Values estimated by a neural network for materials that may not exist (not calculations):

V4O13P2 [P1]
functional: ML-r2SCAN
effective mass of a hole (m*h): 7.6 m0

wadeite-type SnRb2Si3O9
functional: ML-r2SCAN
effective mass of a hole (m*h): 3.7 m0

Ti3Zn2O8 [Pmn21]
functional: ML-r2SCAN
effective mass of a hole (m*h): 3.3 m0

SnCoZnO4 [P21/m]
functional: ML-r2SCAN+U
effective mass of a hole (m*h): 5.7 m0

CdNaKH4 [P21/m]
functional: ML-r2SCAN
effective mass of a hole (m*h): 1.72 m0

Ca2P2O7 [P21/c]
functional: ML-r2SCAN+U
effective mass of a hole (m*h): 6.6 m0

CaAgRuF6 [P42nm]
functional: ML-r2SCAN
effective mass of a hole (m*h): 18.6 m0

Hf2TeSeO10 [P2/c]
functional: ML-r2SCAN
effective mass of a hole (m*h): 4.3 m0

CoLi3Na3Br8 [R-3m]
functional: ML-r2SCAN+U+rVV10
effective mass of a hole (m*h): 2.24 m0

Fe2CoAgO8 [C2/m]
functional: ML-r2SCAN
effective mass of a hole (m*h): 2.20 m0

HfSrSi3O7 [R-3]
functional: ML-r2SCAN
effective mass of a hole (m*h): 1.21 m0

C20H18Br4Cl2I2N2O2 [P-1]
functional: ML-r2SCAN+rVV10
effective mass of a hole (m*h): 6.1 m0

ZnCeKSe3 [Cmcm]
functional: ML-r2SCAN+rVV10
effective mass of a hole (m*h): 29.5 m0

Si3BN5 [P63/mmc]
functional: ML-r2SCAN
effective mass of a hole (m*h): 1.45 m0

GaSbP2O8 [P-1]
functional: ML-r2SCAN+U
effective mass of a hole (m*h): 3.4 m0

Pr5Ge2Cl9 [P-1]
functional: ML-r2SCAN
effective mass of a hole (m*h): 2.26 m0

U4Li2Te4O25 [C2/c]
functional: ML-r2SCAN
effective mass of a hole (m*h): 5.6 m0

SmI3 [Cmcm]
functional: ML-r2SCAN
effective mass of a hole (m*h): 0.81 m0

Au3FrO2 [P-3m1]
functional: ML-r2SCAN+rVV10
effective mass of a hole (m*h): 0.81 m0

ZnCdSe2 [I-42d]
functional: ML-r2SCAN
effective mass of a hole (m*h): 0.69 m0

TlCsI4 [R3c]
functional: ML-r2SCAN+rVV10
effective mass of a hole (m*h): 1.61 m0

InTlMn2Sc2S6 [C2]
functional: ML-r2SCAN
effective mass of a hole (m*h): 1.50 m0

Li2CdCl4 [P4122]
functional: ML-r2SCAN
effective mass of a hole (m*h): 2.95 m0

Zn4Yb8Be5O21 [I4/m]
functional: ML-r2SCAN
effective mass of a hole (m*h): 6.0 m0

Ga5Mg2P5Se2 [Imm2], carriers: holes
functional: ML-HSE06 with spin-orbit coupling where it matters, averaged at 300 K, over all directions
⟨mh*⟩ (HSE06): 0.58 m0

Mo2ZrO8 [P-31c]
functional: ML-r2SCAN+rVV10
effective mass of a hole (m*h): 5.3 m0

Ru2TbCs3O7 [P63/mcm]
functional: ML-r2SCAN
effective mass of a hole (m*h): 10.8 m0

Ni2MnSrAs2O9 [P21/m]
functional: ML-r2SCAN+U
effective mass of a hole (m*h): 16.2 m0

Ag5AsS4Br2 [Amm2]
functional: ML-r2SCAN
effective mass of a hole (m*h): 1.24 m0

Cr2Be2K3F13 [P-1]
functional: ML-r2SCAN+U
effective mass of a hole (m*h): 43 m0

CsAsTeO6 [P312]
functional: ML-r2SCAN
effective mass of a hole (m*h): 8.2 m0

PtMoNi4La2O12 [P-1]
functional: ML-r2SCAN+U
effective mass of a hole (m*h): 4.3 m0